Rough figures, taken from calculations and perturbed at random

At the approximate r2SCAN level, B on interstitial sites carrying total charge +3 in TiO2 (anatase) shows an energy barrier for diffusion (excluding formation) (in all three dimensions) of 1.7 eV.
According to approximate r2SCAN, mobile interstitial Sb in charge state +3 in SiO2 (α-quartz) (remark: The lowest form's or the saddle's largest moves, in the smaller cell and then in HSE06, add up to over 0.8 Å, so HSE06's value is less sure) has a hopping barrier for long-range diffusion (along [0 0 1]) of 0.22 eV.
According to approximate r2SCAN, the +2 state of mobile interstitial S in HfO2 [Pca21] (polar orthorhombic) has a migration barrier (along [0 0 1]) of 1.09 eV.
According to approximate r2SCAN, mobile interstitial Cl in the -1 charge state in InP [F-43m] (zinc-blende) has a migration barrier (in all three dimensions) of 1.18 eV.
At the approximate r2SCAN level, interstitially diffusing Ca carrying total charge +2 in wurtzite ZnO (remark: In r2SCAN a form with the displaced host atom further from the guest, or the host further rearranged, lies up to 0.3 eV below the lowest compact form) shows a hopping barrier for long-range diffusion (within the (0 0 1) plane) of 0.05 eV.
At the approximate r2SCAN level, Ge interstitial in the 0 charge state in Y2O3 (bixbyite) shows a kinetic barrier to long-range diffusion (in all three dimensions) of 0.69 eV.
According to approximate r2SCAN, the +4 state of the Ti interstitial in BeO [P63mc] (wurtzite) (remark: In r2SCAN another form that isn't compact lies up to 0.1 eV below the one that the barrier counts from) has an activation energy for migration (within the (0 0 1) plane) of 2.34 eV.
According to approximate r2SCAN, Ni atom at an interstitial site [0] in bixbyite Sc2O3 has a migration barrier (in all three dimensions) of 1.12 eV.